Estimates for ideal, clean interfaces

## cubic LaRh2(100) on top of trigonal Sb2Te(0001)
ML-r2SCAN+rVV10 results
interfacial work of separation: 2.1 J/m2

## hexagonal Ti2AlN(0001) on top of cubic TaIr3(110)
ML-r2SCAN+rVV10 results
interfacial work of separation: 6 J/m2

## trigonal CdAs2O6(10-11) on top of orthorhombic BaZnOS(110)
ML-r2SCAN+rVV10 results
interfacial work of separation: 1 J/m2

## cubic HoMg(100) on top of cubic YbIn(100)
ML-r2SCAN+rVV10 results
interfacial work of separation: 2.7 J/m2